Estimates for ideal, clean interfaces

compound; method; remark; work of separation [J/m²]
cubic AuZn (100) on monoclinic TaSb₂ (201̄); estimated r2SCAN+rVV10; -; 1.63
tetragonal Sr₂Nb₅O₉ (001) on hexagonal CdS (101̄0); estimated r2SCAN+rVV10; this method failed a lab check: work of separation; 1.05
P6/mmm NbB2(0001) on Cmc21 Bi2GeO5(100); estimated r2SCAN+rVV10; this method failed a lab check: work of separation; 3.75
Pm-3m PdCu3(100) on I4/mmm SnF4(001); estimated r2SCAN+rVV10; this method failed a lab check: work of separation; 0.54
tetragonal NbPd₃ (001) on hexagonal close-packed Os (101̄0); estimated r2SCAN+rVV10; -; 5.92
Cmcm ZrSi2(001) on Pm-3m CsBr(110); estimated r2SCAN+rVV10; this method failed a lab check: work of separation; 0.5
Pnma NiSi(001) on Im-3m Li(100); estimated r2SCAN+rVV10; -; 2.61
Pa-3 PdAs2(100) on P63/mmc LaSeF(10-10); estimated r2SCAN+rVV10; this method failed a lab check: work of separation; 0.61